Machine-learning estimates for known or invented materials

With an ML model of the study of adsorption in HSE06+D4 (starting from r²SCAN's structures), we obtain for the (11-20) surface of Ti2VH2 [R-3m] a H adsorption energy (HSE06+D4) of -1.16 eV.
With ML-RPBE, we obtain for the (130) surface of magnesium tin carbide Mg₄SnC₂ [Cmcm] a DFT-RPBE adsorption energy E_ads of H of -0.66 eV.
With ML-RPBE, we obtain for a Nb₂CMg₂(0001) slab [P3̄m1] a DFT-RPBE adsorption energy E_ads of H of -0.15 eV.
Calculations on the (111) surface of Sr2AlNbO6 [Fm-3m] with ML-r2SCAN yield a fluorine adsorption energy calculated with the r²SCAN functional of -0.47 eV.
Calculations on the (101) surface of Hf₂Ni₅Cu₂ intermetallic [C2/m] with ML-RPBE yield a DFT-RPBE adsorption energy E_ads of O of -1.28 eV.
With an ML model of the study of adsorption in HSE06 (starting from r²SCAN's structures), we obtain for a C₁₀H₁₃ClN₂O₄(101) slab [P2₁] an adsorption energy E_ads of OH calculated with the HSE06 hybrid functional of 1.61 eV.
Calculations on a La₄CuGeP(001) slab [P4/mmm] with an ML model of the study of adsorption in HSE06+D4 (starting from r²SCAN's structures) yield a H adsorption energy (HSE06+D4) of -0.42 eV.
Calculations on the (102) surface of Ni₂GaAl₂ intermetallic [I4mm] with an ML model of the study of adsorption in HSE06+D4 (starting from r²SCAN's structures) yield a S adsorption energy (HSE06+D4) of -1.84 eV.
With ML-RPBE, we obtain for a Pt₂GaGeSe₈(100) slab [C2/m] a DFT-RPBE adsorption energy E_ads of H of -0.23 eV.
With an ML model of the study of adsorption in HSE06 (starting from r²SCAN+rVV10's structures), we obtain for a RbLuAmNiO₆(121) slab [Immm] an adsorption energy E_ads of CO calculated with the HSE06 hybrid functional of -0.77 eV.
Calculations on the (0001) surface of Y2AgGa3 [P3m1] with ML-RPBE yield a DFT-RPBE adsorption energy E_ads of H of -0.52 eV.
Calculations on the (001) surface of scandium tantalum carbide ScTa₄C₄ [I4/m] with an ML model of the study of adsorption in HSE06+D4 (starting from r²SCAN's structures) yield an O adsorption energy (HSE06+D4) of -2.14 eV.
Calculations on the (100) surface of lithium aluminum hydride LiAl₃H [P4/nmm] with ML-RPBE yield a RPBE adsorption energy of OH of -1.17 eV.
With an ML model of the study of adsorption in HSE06 (starting from r²SCAN's structures), we obtain for the (120) surface of nickel beryllium germanide Ni₄Be₈Ge [I4/m] an adsorption energy E_ads of CO calculated with the HSE06 hybrid functional of -1.63 eV.
With ML-BEEF-vdW, on RPBE's structures, we obtain for the (202̄1) surface of zirconium germanide Zr₂Ge [P6̄2m] an E_ads(H) from BEEF-vdW of -1.27 eV.
Calculations on the (101) surface of Zn₃Cu₉Hg₈Pt₈ intermetallic [P4/mmm] with ML-RPBE yield a DFT-RPBE adsorption energy E_ads of O of 1.28 eV.
With ML-r2SCAN, we obtain for the (001) surface of strontium zinc oxide Sr₂₆Zn₈O₉ [Amm2] a ΔE_H₂O* (r2SCAN) of -0.93 eV.
Calculations on an ordered Ta₀.₅Nb₂.₅Ir(110) slab [P4̄m2] with an ML model of the study of adsorption in HSE06 (starting from r²SCAN's structures) yield a H adsorption energy (HSE06) of -1.09 eV.
Calculations on the (110) surface of tungsten nickel silicide WNi₉Si₂ [P4/mmm] with ML-RPBE yield a DFT-RPBE adsorption energy E_ads of O of -0.81 eV.
Calculations on the (011̄2) surface of nickel vanadium telluride NiVTe₂ [P3̄m1] with ML-RPBE yield a RPBE adsorption energy of COOH of -0.23 eV.
With ML-r2SCAN, we obtain for the (201̄) surface of cadmium thorium selenide CdTh₅Se₄ [C2/m] a hydrogen adsorption energy calculated with the r²SCAN functional of -0.69 eV.
With an ML model of the study of adsorption in HSE06+D4 (starting from r²SCAN's structures), we obtain for the (115) surface of Ag5Al7 [Amm2] a H adsorption energy (HSE06+D4) of -0.15 eV.
Calculations on the (110) surface of AuSn₂ intermetallic [I4/mcm] with ML-r2SCAN yield a hydrogen adsorption energy calculated with the r²SCAN functional of 0.26 eV.
With ML-r2SCAN, we obtain for the (041) surface of lanthanum copper germanide LaCu₄Ge₂ [Cmmm] a nitrogen adsorption energy calculated with the r²SCAN functional of -0.18 eV.
With an ML model of the study of adsorption in HSE06 (starting from r²SCAN's structures), we obtain for the (203̄) surface of Ta₄DyIn intermetallic [C2/m] a H adsorption energy (HSE06) of -1.19 eV.
With an ML model of the study of adsorption in HSE06+D4 (starting from r²SCAN's structures), we obtain for the (101̄4) surface of zirconium plutonium nitride Zr₂PuN [R3̄m] an O adsorption energy (HSE06+D4) of -3.26 eV.
Calculations on a Mo₆SbS₈(101̄7) slab [R3̄] with ML-r2SCAN yield a fluorine adsorption energy calculated with the r²SCAN functional of -0.61 eV.
Calculations on the (001) surface of Ni15Zn12Al2P2 [C2/m] with ML-r2SCAN yield a hydrogen adsorption energy calculated with the r²SCAN functional of -0.29 eV.
With ML-r2SCAN, we obtain for a FeCo₇Si₃Sn₃Ir₂(001) slab [P1̄] a hydrogen adsorption energy calculated with the r²SCAN functional of -0.57 eV.
Calculations on a MgMn₆SbP₃(011) slab [Cmcm] with ML-r2SCAN yield a sulfur adsorption energy calculated with the r²SCAN functional of -2.01 eV.
With an ML model of the study of adsorption in HSE06 (starting from r²SCAN's structures), we obtain for the (100) surface of TiCoPdZn intermetallic [P4mm] a N adsorption energy (HSE06) of -1.87 eV.
Calculations on a CdMg₃Sb₂N₆(001) slab [P2₁] with an ML model of the study of adsorption in HSE06 (starting from r²SCAN+rVV10's structures) yield a S adsorption energy (HSE06) of -0.29 eV.